In place of calculations or measurements, all entries below give a machine-learned model's estimate of what the named method would yield. Some random noise has been added.

The estimated HSE value of the binding energy (positive if they attract) (between neutral defects) for the B-Co pair (B(i)–Co(i)) in elemental silicon-I is 1.9 eV.
[estimated r2SCAN+rVV10] The relaxed work of separation for the bismuth(0001)/yttrium oxyfluoride (0001) interface with fluorine at an areal density of 9.8 nm^-2 (remark: this method failed a lab check: a work of adhesion's change between two substrates) is 0.5 J/m^2.
Turning to Au on Ge's site next to interstitial Fe in zinc-blende SiGe (F-43m, an ordered alloy), the estimated HSE binding energy (positive if they attract) (between neutral defects) amounts to 1.2 eV.
We consider the rhenium(0001)-on-tin dioxide (101) interface carrying 12.9 atoms/nm² of nitrogen (remark: this method failed a lab check: a work of adhesion's change between two substrates), for which the estimated r2SCAN+rVV10 relaxed work of separation is 1.1 J/m^2.
For the relaxed work of adhesion for the titanium nitride (001)-on-palladium silicide (11-21) interface carrying boron at a dose of 1.1e15 cm^-2 (remark: not checked against measurements), the estimated r²SCAN value is 1.6 J/m^2.
For the best-site segregation energy for boron occupying one Si site at an interface site in the CaGe/silicon(110) stack (remark: an idealized interface), the estimated r²SCAN value is -0.3 eV.
Density functional theory with estimated r²SCAN puts the dopant segregation energy (positive if the dopant prefers the semiconductor interior to every interface site) for the zirconium interstitial placed at the Sc5Si3-on-silicon(111) interface (remark: an idealized interface) at -1.9 eV.
For a defect pair of a Br atom occupying an O lattice site and a Ga atom occupying a La lattice site (Br_O–Ga_La) in hexagonal La2O3 (P-3m1, no. 164), the binding energy of the complex (neutral defects, > 0 is attractive) expected from estimated HSE is about 0.9 eV.
At the estimated r²SCAN level, the relaxed work of separation (impurity left on the energetically preferred surface) for the nickel monoaluminide (110)/vanadium monoboride (101) junction incorporating a sheet density of 1.3e15 fluorine atoms per cm² (remark: not checked against measurements) is 0.7 J/m^2.
With exchange and correlation described by estimated HSE, the binding energy of the complex (energy cost of separating the pair) for neutral pair from neutral constituents for Sb on Si's site next to interstitial B in zinc-blende SiGe (F-43m, an ordered alloy) is about 0.6 eV.
The estimated HSE result for the pair binding energy for neutral defects (isolated defects minus complex) of the Pt_Ga–Ti_Ga center in cubic GaAs is 0.8 eV.
With exchange and correlation described by estimated r2SCAN+rVV10, the work of separation for a film of iridium(111) on dinickel boride (101) with 8.4 atoms/nm² of fluorine at the interface (remark: this method has passed no lab check, and failed one on pairs that react) is 1.4 J/m^2.
At the estimated HSE level, the binding energy of the added interstitial for the complex formed when one silver atom in an interstitial position joins a single Sb4V defect in germanium (remark: all defects neutral) is 2.15 eV.
The estimated r2SCAN+rVV10 value of the film-substrate work of separation (including relaxation, with the impurity remaining on the surface where it is more stable) for the zinc(0001)/niobium monoboride (111) interface with a sheet density of 7.3e14 sulfur atoms per cm² (remark: this method has passed no lab check, and failed one on pairs that react) is 0.6 J/m^2.
